Output of a DFT surrogate for materials that may not exist (not calculations).

When RbTmSe2 [R-3m] is calculated with ML-r²SCAN+rVV10, the κ_min is 0.47 W/mK.

We ran ML-r²SCAN+rVV10 and HSE06 on BaGd2S4 [Pnma] and found that its integrated intensity of the strongest infrared absorption band is 924 km/mol.

When SrZn2Ga6 [R3m] is calculated with ML-r²SCAN, the average interband contribution to Im(ε) in the 800–2500 nm range is 77.

We ran ML-r²SCAN+rVV10 shifted to the HSE06 gap on BaGe2O2S [P21/m] and found that its estimated onset energy in excess of the band gap E_g is 0.23 eV.